Surrogate-model predictions

Calculations on cubic CsF(100) with a NaCl-type HgPo(110) overlayer with ML-estimated r2SCAN+rVV10 (remark: this method failed a lab check: work of separation) yield a work of separation of 0.3 J/m².
Calculations on KCl(110) covered by CuZn(110) with ML-estimated r2SCAN+rVV10 (remark: this method failed a lab check: a work of adhesion's change between two substrates) yield a work of separation of 0.4 J/m².
With ML-estimated r2SCAN+rVV10, we obtain for orthorhombic GaO₂H(100) with a cubic BaO(100) overlayer a work of separation of 0.8 J/m².
Calculations on P4/mmm PdHg(110) on P63/mmc SrCuAs(0001) with ML-estimated r2SCAN+rVV10 (remark: this method failed a lab check: work of separation) yield a work of separation of 1.1 J/m².
Calculations on orthorhombic ThS₂(100) with a tetragonal Ba₃In₂O₆(001) overlayer with ML-estimated r2SCAN+rVV10 yield a work of separation of 0.4 J/m².
With ML-estimated r2SCAN+rVV10, we obtain for MAX-phase Ti₂GaN(0001) with a cubic YB₁₂(110) overlayer a work of separation of 5.7 J/m².
With ML-estimated r2SCAN+rVV10, we obtain for body-centered cubic Nb(110) with a trigonal Ni₂In₃(101̄0) overlayer a work of separation of 3.3 J/m².
Calculations on Pm-3m TiRu(110) on C2/m Ga2O3(100) with ML-estimated r2SCAN+rVV10 (remark: this method failed a lab check: work of separation) yield a work of separation of 1.8 J/m².
Calculations on cubic BaNbO₃(111) with a CuAu-type NbIr(101) overlayer with ML-estimated r2SCAN+rVV10 yield a work of separation of 3.5 J/m².
Calculations on Hf(0001) on Ga2O3(11−20) (corundum structure) with ML-estimated r2SCAN+rVV10 (remark: this method failed a lab check: a work of adhesion's change between two substrates) yield a work of separation of 4 J/m².
Calculations on NaCl(110) covered by CoAl(110) with ML-estimated r2SCAN+rVV10 (remark: this method failed a lab check: a work of adhesion's change between two substrates) yield a work of separation of 0.5 J/m².
With ML-estimated r2SCAN+rVV10, we obtain for cubic Si(111) with a rhombohedral RbDyO₂(0001) overlayer a work of separation of 0.5 J/m².